Rough figures, taken from calculations and perturbed at random

1. m-HfO2, complex formed by a magnesium atom occupying a hafnium lattice site and a strontium atom occupying a hafnium lattice site: approximate DFT-HSE06 (remark: the host may rearrange around Mg_Hf–Sr_Hf(+1); a lower state of Mg_Hf–Sr_Hf(+1) may be missing; the host may rearrange around Mg_Hf–Sr_Hf(0)) (0/1+) donor level above the valence band 0.45 eV
2. corundum (Al2O3), calcium atom occupying an aluminum lattice site: approximate DFT-HSE06 (0/1+) donor level above the valence band 1.38 eV